Surrogate-model predictions

hafnium disilicide (010) on a palladium(100) substrate; ML-predicted r2SCAN+rVV10; ideal work of separation (W_sep) 4.71 J/m²
Cmce Ga(111) on P6/mmm SrAg5(10-10); ML-predicted r2SCAN+rVV10; ideal work of separation (W_sep) 1.75 J/m²
Y4C5(010) on a monoclinic molybdenum dioxide (010) substrate; ML-predicted r2SCAN+rVV10; ideal work of separation (W_sep) 2.11 J/m²
platinum(100) on a PaAs(100) substrate; ML-predicted r2SCAN+rVV10; ideal work of separation (W_sep) 4.47 J/m²
Pt2Te3(0001) on a calcium chromate (100) substrate; ML-predicted r2SCAN+rVV10 (remark: this method failed a lab check: work of separation); ideal work of separation (W_sep) 0.32 J/m²
MgAg(110) on a Gd3BiO3(100) substrate; ML-predicted r2SCAN+rVV10 (remark: this method failed a lab check: work of separation); ideal work of separation (W_sep) 1.23 J/m²
LaGa2(0001) on a Pm(0001) substrate; ML-predicted r2SCAN+rVV10; ideal work of separation (W_sep) 2.59 J/m²
V8N(100) on a manganese bismuth (10-10) substrate; ML-predicted r2SCAN+rVV10; ideal work of separation (W_sep) 2.92 J/m²
Li(110) on MoSi2(110) (molybdenum disilicide structure); ML-predicted r2SCAN+rVV10 (remark: this method has passed no lab check, and failed one on pairs that react); separation work 1.85 J/m²
P6/mmm YB2(10-11) on I41/a CaWO4(101); ML-predicted r2SCAN+rVV10 (remark: this method failed a lab check: work of separation); ideal work of separation (W_sep) 1.3 J/m²
Fm-3m Ir(110) on P6422 TaSi2(0001); ML-predicted r2SCAN+rVV10; ideal work of separation (W_sep) 5.39 J/m²
silver(100) on a triclinic HZO(001) [baddeleyite (001)] substrate; ML-predicted r2SCAN+rVV10 (remark: this method failed a lab check: work of separation); ideal work of separation (W_sep) 0.83 J/m²
Pm-3m TiRe(110) on P63/mmc Na3As(10-10); ML-predicted r2SCAN+rVV10 (remark: this method failed a lab check: work of separation); ideal work of separation (W_sep) 1.41 J/m²
lanthanum fluoride selenide (0001) on an indium phosphide (111)A substrate; ML-predicted r2SCAN+rVV10; ideal work of separation (W_sep) 0.94 J/m²
ruthenium aluminide (111) on a tantalum monoboride (010) substrate; ML-predicted r2SCAN+rVV10; ideal work of separation (W_sep) 5.71 J/m²
yttrium dodecaboride (111) on a Co2MnGa(111) substrate; ML-predicted r2SCAN+rVV10; ideal work of separation (W_sep) 5.18 J/m²
P42/n Nb3Si(100) on Pm-3n Nb3Sn(100); ML-predicted r2SCAN+rVV10; ideal work of separation (W_sep) 4.72 J/m²
titanium ditelluride (0001) on a copper gallium diselenide (110) substrate; ML-predicted r2SCAN+rVV10 (remark: this method failed a lab check: work of separation); ideal work of separation (W_sep) 0.21 J/m²
C2/m CuAl(001) on P-4m2 AlInAs2(100) [zincblende (110)]; ML-predicted r2SCAN+rVV10 (remark: this method failed a lab check: work of separation); ideal work of separation (W_sep) 1.72 J/m²
titanium diboride (10-11) on a Nb2Se3(10-1) substrate; ML-predicted r2SCAN+rVV10; ideal work of separation (W_sep) 1.17 J/m²
N-terminated tantalum nitride (10−12) (tungsten carbide structure)/CuZn(110) interface; ML-predicted r2SCAN+rVV10 (remark: this method has passed no lab check, and failed one on pairs that react); separation work 1.76 J/m²
Fm-3m Ni(100) on Fm-3m HgF2(110); ML-predicted r2SCAN+rVV10 (remark: this method failed a lab check: work of separation); ideal work of separation (W_sep) 2.49 J/m²
P63/mmc Ta2AlC(0001) on P63/mmc Ti3SiC2(0001); ML-predicted r2SCAN+rVV10; ideal work of separation (W_sep) 6.09 J/m²
YMg(110) on a RbYS2(10-11) substrate; ML-predicted r2SCAN+rVV10 (remark: this method failed a lab check: work of separation); ideal work of separation (W_sep) 0.65 J/m²